Surrogate-model predictions

Task: estimate the estimated hybrid DFT (HSE06) result for calcium at the silicon position complexed with hydrogen in an interstitial position (Ca(Si)–H(i)) in beta-Si3N4.
Answer: pairing energy (> 0 is attractive) for Ca(Si)[0] + H(i)[+] -> (Ca(Si)-H(i))[+] 1.26 eV